Estimates for ideal, clean interfaces

ML-predicted r2SCAN+rVV10 gives R-3m PdCoO2(0001) on R-3m Sr3V2O8(0001) (remark: this method failed a lab check: work of separation) a work of separation of 1.36 J/m². ML-predicted r2SCAN+rVV10 predicts that RbLuSe$_2$(0001) grown on SrMg$_2$N$_2$(0001) has a work of separation of 0.19 J/m². ML-predicted r2SCAN+rVV10 gives SrSnO$_3$(010) grown on LaSF(001) a work of separation of 1.59 J/m². ML-predicted r2SCAN+rVV10 gives I41md NbAs(101) on I4/mmm SrO2(001) (remark: this method failed a lab check: work of separation) a work of separation of 1.85 J/m². ML-predicted r2SCAN+rVV10 gives I4/mmm TaNi2(001) on Cmcm CaPtO3(010) (remark: this method failed a lab check: work of separation) a work of separation of 3.45 J/m². ML-predicted r2SCAN+rVV10 predicts that Te(10$\bar{1}$0) grown on Rh$_2$S$_3$(100) has a work of separation of 0.89 J/m². ML-predicted r2SCAN+rVV10 predicts that TiSe$_2$(0001) grown on Ni(111) has a work of separation of 1.6 J/m². ML-predicted r2SCAN+rVV10 gives Ni(100) grown on LuIr$_2$(110) a work of separation of 4.05 J/m². ML-predicted r2SCAN+rVV10 predicts that Lu$_2$Ti$_2$O$_7$(110) grown on CaO(100) has a work of separation of 1.37 J/m². ML-predicted r2SCAN+rVV10 predicts that TiN(100) grown on VH$_2$(110) has a work of separation of 2.08 J/m². ML-predicted r2SCAN+rVV10 gives BaAg$_5$(0001) grown on Ni$_3$Sn$_4$(100) a work of separation of 2 J/m². ML-predicted r2SCAN+rVV10 gives NiAs(10$\bar{1}$0) grown on BaBiO$_3$(111) (remark: this method failed a lab check: work of separation) a work of separation of 1.44 J/m². ML-predicted r2SCAN+rVV10 predicts that Pa-3 PdAs2(100) on Im-3m Fe(110) has a work of separation of 2.76 J/m². ML-predicted r2SCAN+rVV10 gives ScB$_2$(11$\bar{2}$0) grown on Hf$_2$Te(100) a work of separation of 2.46 J/m². ML-predicted r2SCAN+rVV10 predicts that YSe(100) grown on ScNiSb(100) (remark: this method failed a lab check: work of separation) has a work of separation of 1.19 J/m². ML-predicted r2SCAN+rVV10 predicts that CoGe$_2$(110) grown on HfB$_2$(0001) has a work of separation of 4.66 J/m². ML-predicted r2SCAN+rVV10 gives Ir$_4$Si$_5$(001) grown on cubic CdS(110) (remark: this method failed a lab check: work of separation) a work of separation of 1.46 J/m². ML-predicted r2SCAN+rVV10 gives Pnma PtSi(100) on Pnma ZrGe(010) a work of separation of 2.73 J/m². ML-predicted r2SCAN+rVV10 predicts that I41/amd YSi2(001) on P-6m2 LiPd(0001) has a work of separation of 3 J/m². ML-predicted r2SCAN+rVV10 predicts that Bi$_2$Ru$_2$O$_7$(110) grown on K$_3$AuO(110) (remark: this method failed a lab check: work of separation) has a work of separation of 0.9 J/m². ML-predicted r2SCAN+rVV10 predicts that YZn(110) grown on MgCu$_2$(111) has a work of separation of 2.89 J/m². ML-predicted r2SCAN+rVV10 gives NdGa$_2$(0001) grown on RuAl(111) a work of separation of 4.71 J/m². ML-predicted r2SCAN+rVV10 predicts that AuSn(0001) grown on bcc W(110) has a work of separation of 3.25 J/m². ML-predicted r2SCAN+rVV10 gives AgCd$_2$GaS$_4$(110) grown on CaO(100) a work of separation of 0.48 J/m². ML-predicted r2SCAN+rVV10 gives BaHfN$_2$(001) grown on KTaO$_3$(110) a work of separation of 0.79 J/m². ML-predicted r2SCAN+rVV10 gives WN(10$\bar{1}$2) grown on YbHg(110) a work of separation of 2.9 J/m². ML-predicted r2SCAN+rVV10 gives PtSb(10$\bar{1}$0) grown on cubic SrZrO$_3$(100) (remark: this method failed a lab check: work of separation) a work of separation of 0.91 J/m². ML-predicted r2SCAN+rVV10 gives Al(001) on a Pb-ended PbTiO$_3$(100) substrate (remark: this method failed a lab check: a work of adhesion's change between two substrates) a work of separation of 0.68 J/m². ML-predicted r2SCAN+rVV10 gives BaSe(100) grown on MgTa$_2$O$_6$(100) a work of separation of 0.73 J/m². ML-predicted r2SCAN+rVV10 predicts that FeB(001) grown on Ni$_3$Se$_2$(01$\bar{1}$2) has a work of separation of 1.95 J/m². ML-predicted r2SCAN+rVV10 gives HgIn(10$\bar{1}$4) grown on ilmenite-type CaSnO$_3$(01$\bar{1}$2) (remark: this method failed a lab check: work of separation) a work of separation of 0.88 J/m². ML-predicted r2SCAN+rVV10 gives FeBO$_3$(0001) grown on CaCd$_2$As$_2$(10$\bar{1}$1) a work of separation of 1.16 J/m².